crystal  method  remark  separation work [J/m²]
Ni(001) on LaScO3(010) (orthorhombic perovskite structure)  ML-r²SCAN+rVV10  this method failed a lab check  1.8
tugarinovite-structured MoO₂(100)–CuPd(110) interface  ML-r²SCAN+rVV10  this method failed a lab check  1.6
B-terminated aluminium diboride-structured MgB₂(0001)–V(110) interface  ML-r²SCAN+rVV10  this method failed a lab check  6.6
Cu3Au(111) on Ga2O3(11−20) (corundum structure)  ML-r²SCAN+rVV10  this method failed a lab check  1.1
TiO₂(101) (rutile type)–AgMg(110) interface  ML-r²SCAN+rVV10  this method failed a lab check  1.4
ζ-Fe2N-structured W₂C(111)–Pb(001) interface  ML-r²SCAN+rVV10  this method failed a lab check  2.0
Al-terminated 211 MAX-structured Ti₂AlN(0001)–Ga(010) interface  ML-r²SCAN+rVV10  this method failed a lab check  2.1
rock salt-structured VC(001)–Co(0001) interface  ML-r²SCAN+rVV10  this method failed a lab check  3.2